Predictions of a model fitted to DFT for materials that may not exist (not first-principles results)

Calculations on S-Te-As glass (34 at.% Te and 29 at.% As, balance S) with ML-r²SCAN (remark: a learned potential made the glass) yield a dielectric constant κ (static) of 16.9.